Estimated by a model fitted to DFT

With surrogate r2SCAN+rVV10, we obtain for FeCo(110) (Pm-3m)/Ti(0001) (P6_3/mmc) an ideal work of separation (W_sep) of 5.5 J m-2.

Calculations on P6/mmm YSi2(10-11) on P-3m1 Ge2Sb2Te5(0001) with surrogate r2SCAN+rVV10 (remark: this method failed a lab check: work of separation) yield an ideal work of separation (W_sep) of 0.5 J m-2.

With surrogate r2SCAN+rVV10, we obtain for In4Sn3O12(01-1) (P-1)/ZrS2(0001) (P-3m1) an ideal work of separation (W_sep) of 0.6 J m-2.

Calculations on NaLuS2(10-14) (R-3m)/PtP2(100) (Pa-3) with surrogate r2SCAN+rVV10 yield an ideal work of separation (W_sep) of 0.8 J m-2.

With surrogate r2SCAN+rVV10, we obtain for P-6m2 GaSe(0001) on I41/a CaWO4(112) an ideal work of separation (W_sep) of 0.2 J m-2.

With surrogate r2SCAN+rVV10, we obtain for BaB2Se6(001) (Cmce)/RbIO3(11-20) (R3m) an ideal work of separation (W_sep) of 0.4 J m-2.

Calculations on MoSe2(0001) (P6_3/mmc)/K2Te(110) (Fm-3m) with surrogate r2SCAN+rVV10 yield an ideal work of separation (W_sep) of 0.3 J m-2.

Calculations on Ni3Ge(110) (Pm-3m)/SiO2(10-10) (P3_221) with surrogate r2SCAN+rVV10 (remark: this method failed a lab check: work of separation) yield an ideal work of separation (W_sep) of 2.5 J m-2.